Surrogate-model predictions for materials that may not exist (not calculations)

Q: What does ML-r2SCAN+rVV10 give for Si0.89B0.11O1.25N0.46 glass (remark: a learned potential made the glass)?
A: The E-modulus is 100 GPa.